Within ML-r²SCAN+rVV10, Ce(111) on Si-ended Ti3SiC2(0001) (312 MAX structure) (remark: this method failed a lab check) is found to have an ideal work of separation of 3.52 J/m².

a Fe contact on 3C-SiC (110) was studied in ML-r²SCAN, where its interfacial energy σ equals 4.24 J/m².

Within ML-r²SCAN, SrTiF6·2H2O (space group P21/c, no. 14) is found to have a predicted energy gap of 4.85 eV.

the LiTaO3 (10−10)/Ca (001) interface was studied in ML-r²SCAN+rVV10 (remark: this method failed a lab check), where its ideal work of separation equals 1.48 J/m².